Na2UHSe4 (P2/m, no. 10) by ML-r²SCAN+rVV10 => predicted band gap 0.68 eV
Al8InGa3N12 (P2_1/m, no. 11), V_N[0], under nitrogen-rich conditions by ML-r²SCAN => formation energy 3.93 eV
amorphous HfO2-BaO-P2O5 (molar ratio 77.9:16.8:5.3) by ML-r²SCAN (remark: a learned potential made the glass) => static dielectric constant 15.3
B4SbP3 (I-42m) by ML-r²SCAN+rVV10 => bulk modulus 151 GPa
Cr4N3 (I4/mmm), (100) surface by ML-RPBE => adsorption energy of OH by RPBE -0.40 eV
FrCsS (Pnma, no. 62), V_Fr[0], under francium-rich conditions by ML-r²SCAN+rVV10 => formation energy 2.56 eV
monolayer molybdenum disulfide/1T-TaS2 by ML-r²SCAN+rVV10 with HSE06 band edges (remark: this method failed a lab check) => electron barrier 1.06 eV
amorphous Al0.6La0.4O1.5 in contact with 4H-SiC by ML-r²SCAN with hybrid band edges (remark: a learned potential made the glass; this method failed a lab check) => electron barrier 0.92 eV